Rough figures, taken from calculations and perturbed at random

{"compound": "o-HfO2", "space_group": "Pca21", "system": "defect pair of an Y atom occupying a Hf lattice site and a La atom occupying a Hf lattice site", "method": "approximate HSE", "binding energy (positive if they attract) (between neutral defects) [eV]": 0.78}